Estimates, from a fitted model

ML-estimated bulk modulus B [GPa]
Ni7Si3, 195
Ca$_{0.3}$La$_{1.25}$Ba$_{1.45}$Cu$_{2.25}$Ag$_{0.75}$O$_{6.4}$, 104
GaH2, 11.8